The numbers that follow are not calculations or measurements: all are machine-learned estimates of what the specified method would give. Some random noise has been added.

Property: relaxed work of separation (cost per unit area of detaching the film, with the impurity on the more favourable face); system: the Ag (001)/IrO2 (100) (rutile structure) interface after the addition of a sheet density of 7.1e14 O atoms per cm² (remark: this method has passed no lab check, and failed one on pairs that react); ML-estimated r2SCAN+rVV10 value: about 2.2 J m⁻².
Note on Pb (001) on TaSi2 (10-11) (C40 structure) with N at a dose of 1.3e15 cm^-2 trapped beneath the film (remark: this method has passed no lab check, and failed one on pairs that react): separation energy per unit area (after relaxation, impurity kept on the side that minimizes the energy) with ML-estimated r2SCAN+rVV10 is 0.5 J m⁻².
ML-estimated r2SCAN+rVV10 puts the relaxed separation work for Au (001) deposited over 1.5 atoms/nm² of O on Hf-terminated SrHfO3 (101) (orthorhombic perovskite structure) (remark: this method failed a lab check: a work of adhesion's change between two substrates) at 1.55 J m⁻².
Using ML-estimated r2SCAN+rVV10, we find that the relaxed film-substrate work of separation for the Sn (100)-on-ZnO (10-10) (wurtzite structure) interface carrying Cr at 10.2 atoms per nm² (remark: this method failed a lab check: a work of adhesion's change between two substrates) is 1.9 J m⁻².
For TaN-terminated Ta2N (11-21) (ε-Fe2N structure) covered first with 1.3e15 Mg atoms per square centimetre and then with Mo (110) (remark: not checked against measurements), the relaxed separation work at the ML-estimated DFT (r2SCAN) level of theory is about 2.5 J m⁻².
If ML-estimated DFT (r2SCAN) is used for TiN (001) in contact with TaN (10-11) (ε-TaN structure) across an interface containing 6.0 O atoms per square nanometre (remark: not checked against measurements), the resulting separation energy per unit area (after relaxation, impurity kept on the side that minimizes the energy) is 0.4 J m⁻².
For Ag (111) bonded to Ta-terminated TaB2 (0001) (aluminium diboride structure) with S at an areal density of 6.9 nm^-2 in between (remark: not checked against measurements), the relaxed separation energy per unit area expected from ML-estimated DFT (r2SCAN) is 0.8 J m⁻².
The entry for the Al3Sc (111)/Zr-terminated ZrB2 (0001) (aluminium diboride structure) junction incorporating P at a dose of 5.3e14 cm^-2 (remark: not checked against measurements) records the ML-estimated DFT (r2SCAN) relaxed film-substrate work of separation as 2.07 J m⁻².
With the ML-estimated r2SCAN+rVV10 functional, the work of adhesion (energy per area to part the interface into relaxed surfaces, leaving the impurity where the energy is lower) for Tl (0001) on MoSi2 (001) (molybdenum disilicide structure) with H at 5.9 atoms per nm² where the two meet (remark: this method has passed no lab check, and failed one on pairs that react) works out to 1.04 J m⁻².
Question: For the Re (0001)/Mo2N (001) (anti-anatase structure) interface with H at 2.2 atoms per nm² (remark: not checked against measurements), what is the work of separation (relaxed separated slabs minus the joined interface, per unit area, with the impurity on its preferred side) in ML-estimated DFT (r2SCAN)? Answer: about 3.2 J m⁻².
Using ML-estimated r2SCAN+rVV10, we find that the work of separation (relaxed separated slabs minus the joined interface, per unit area, with the impurity on its preferred side) for an interface holding O at a coverage of 1.00 ML between La (111) and TaC (110) (rock salt structure) (remark: this method has passed no lab check, and failed one on pairs that react) is about 3.52 J m⁻².
According to ML-estimated DFT (r2SCAN), the separation energy per unit area (after relaxation, impurity kept on the side that minimizes the energy) for the Cu (111)/V2O5 (001) (shcherbinaite structure) interface with 6.1 Al atoms per square nanometre (remark: not checked against measurements) equals 1.4 J m⁻².
